Surrogate-model predictions

compound  theory  remark  interfacial work of separation [J m-2]
tricalcium tungstate (10-1) [P21/c] on top of sodium bifluoride (01-12) [R-3m]  ML-predicted r2SCAN+rVV10  -  0.95
ruthenium(0001) [P63/mmc] on top of Hf3Te2(001) [I4/mmm]  ML-predicted r2SCAN+rVV10  -  1.53
Pt3Ge(101) [I4/mcm] on top of indium(110) [I4/mmm]  ML-predicted r2SCAN+rVV10  -  2.32
HoHg(111) [Pm-3m] on top of Ta4AlC3(0001) [P63/mmc]  ML-predicted r2SCAN+rVV10  -  3.24
P-62m Yb3Si5(10-11) on I-42d AgGaSe2(101)  ML-predicted r2SCAN+rVV10  this method failed a lab check: work of separation  1.48
niobium(110) [Im-3m] on top of silver thiophosphate (100) [Pmn21]  ML-predicted r2SCAN+rVV10  this method failed a lab check: work of separation  2.83
strontium selenide (100) [Fm-3m] on top of gallium nitride (10-10) [P63mc]  ML-predicted r2SCAN+rVV10  -  0.75
Cmcm LaRh(010) on Pmmn RuB2(110)  ML-predicted r2SCAN+rVV10  -  2.79
indium(101) [I4/mmm] on top of Ir3Si(110) [I4/mcm]  ML-predicted r2SCAN+rVV10  -  3.55
molybdenum dioxide (100) [P21/c] on top of tantalum ditelluride (20-1) [C2/m]  ML-predicted r2SCAN+rVV10  -  0.47
magnesium titanate (01-12) [R-3] on top of TlAgTe(100) [Pnma]  ML-predicted r2SCAN+rVV10  -  0.53
R-3m PtTe(0001) on R-3m Pt3Te4(0001)  ML-predicted r2SCAN+rVV10  -  0.69
indium(001) [I4/mmm] on top of Te2SO7(110) [Pmn21]  ML-predicted r2SCAN+rVV10  this method failed a lab check: work of separation  0.52
ditantalum boride (211) [I4/mcm] on top of tantalum iridium telluride (001) [Pmn21]  ML-predicted r2SCAN+rVV10  -  1.42
Pnma PtGe(001) on R-3m PtCoO2(0001)  ML-predicted r2SCAN+rVV10  -  4.18
BiCuS2(001) [Pnma] on top of Ba3Nb2O8(01-12) [R-3m]  ML-predicted r2SCAN+rVV10  -  0.62
magnesium(10-10) [P63/mmc] on top of Ba2ZnN2(101) [I4/mmm]  ML-predicted r2SCAN+rVV10  this method failed a lab check: work of separation  0.73
potassium sulfide (110) [Fm-3m] on top of rubidium auride oxide (110) [Pm-3m]  ML-predicted r2SCAN+rVV10  -  0.37
Fm-3m Rh(111) on Pbcn Mo2C(010)  ML-predicted r2SCAN+rVV10  -  5.2
bismuth ruthenate (110) [Fd-3m] on top of copper(110) [Fm-3m]  ML-predicted r2SCAN+rVV10  -  2.21
nickel arsenide (10-10) [P63/mmc] on top of hafnium monosilicide (210) [Pnma]  ML-predicted r2SCAN+rVV10  -  1.9
P6/mmm AlB2(10-11) on Fdd2 Au2O3(100)  ML-predicted r2SCAN+rVV10  this method failed a lab check: work of separation  5.2
lithium(110)/TiSi-terminated pentatitanium trisilicide (0001) (Mn5Si3 structure)  ML-predicted r2SCAN+rVV10  this method has passed no lab check, and failed one on pairs that react  1.79
TbMg(100) [Pm-3m] on top of niobium nitride (100) [Fm-3m]  ML-predicted r2SCAN+rVV10  -  2.47